Estimated by a model fitted to DFT

Formula; Functional; Remark; Ideal work of separation [J/m^2]
film of orthorhombic Cu3Sn (001) on cubic SrSe (100); ML-estimated r2SCAN+rVV10; this method failed a lab check: work of separation; 0.7
film of rhombohedral PtCoO2 (11-20) on trigonal IrGe4 (10-11); ML-estimated r2SCAN+rVV10; -; 2.2
Fm-3m LiBr(110) on Ibam SiS2(100); ML-estimated r2SCAN+rVV10; -; 0.1
film of rhombohedral PtCoO2 (0001) on cubic Th (111); ML-estimated r2SCAN+rVV10; -; 6.2